Estimated by a model fitted to DFT

Calculations on Cu(100) on Ti(10-10) with ML-r2SCAN+rVV10 yield a W_sep of 4.02 J/m^2.
Calculations on I4/mmm Sr2TiO4(110) on Pmc21 ScAlN2(110) [wurtzite (10-10)] with ML-r2SCAN+rVV10 yield a W_sep of 1.7 J/m^2.
Calculations on RuAl(110) on NdPt₂(110) with ML-r2SCAN+rVV10 yield a W_sep of 3.38 J/m^2.
Calculations on the Li(110)/BaO(001) interface with ML-r2SCAN+rVV10 (remark: this method failed a lab check: a work of adhesion's change between two substrates) yield a W_sep of 0.81 J/m^2.
With ML-r2SCAN+rVV10, we obtain for Re(0001) on LaPO4(010) (monazite structure) (remark: this method failed a lab check: a work of adhesion's change between two substrates) a W_sep of 0.64 J/m^2.
Calculations on IrGe(001) on Tb₂O₂Te(101) with ML-r2SCAN+rVV10 (remark: this method failed a lab check: work of separation) yield a W_sep of 1.37 J/m^2.
With ML-r2SCAN+rVV10, we obtain for RuAl(111) on PdCoO₂(0001) a W_sep of 4.93 J/m^2.
With ML-r2SCAN+rVV10, we obtain for TbHg(110) on K(110) a W_sep of 0.75 J/m^2.